Surrogate-model predictions

film of Au2O3(110) [Fdd2] on Co3O4(100) [Fd-3m] by estimated r2SCAN+rVV10 -> interface separation energy 2.66 J/m²
film of TaN(100) [Fm-3m] on ThTe(110) [Pm-3m] by estimated r2SCAN+rVV10 -> interface separation energy 1.78 J/m²
film of Cu3Sn(100) [Pmmn] on Zr(0001) [P6_3/mmc] by estimated r2SCAN+rVV10 -> interface separation energy 3.3 J/m²
film of Rh(100) [Fm-3m] on Hf5Ge3(10-11) [P6_3/mcm] by estimated r2SCAN+rVV10 -> interface separation energy 5.14 J/m²
Pm-3m MgAu(100) on C2/c LaNbO4(110) by estimated r2SCAN+rVV10 (remark: this method failed a lab check: work of separation) -> interface separation energy 0.97 J/m²
film of Fe3Si(100) [Fm-3m] on Ni3Sn4(100) [C2/m] by estimated r2SCAN+rVV10 -> interface separation energy 3.81 J/m²
film of Ta2C(0001) [P-3m1] on ScPd3(100) [Pm-3m] by estimated r2SCAN+rVV10 -> interface separation energy 4.95 J/m²
film of Ni2Si(001) [Pnma] on CoGe2(111) [Cmce] by estimated r2SCAN+rVV10 -> interface separation energy 2.78 J/m²
film of NbSb2(10-1) [C2/m] on Hf(10-11) [P6_3/mmc] by estimated r2SCAN+rVV10 -> interface separation energy 2.58 J/m²
P4/nmm HfSiS(001) on Fm-3m NdTe(100) by estimated r2SCAN+rVV10 -> interface separation energy 0.72 J/m²
film of ScBO3(10-11) [R-3c] on ZnSnF6(01-12) [R-3] by estimated r2SCAN+rVV10 -> interface separation energy 0.73 J/m²
film of Tc(0001) [P6_3/mmc] on CdAs2(100) [I4_122] by estimated r2SCAN+rVV10 (remark: this method failed a lab check: work of separation) -> interface separation energy 2.33 J/m²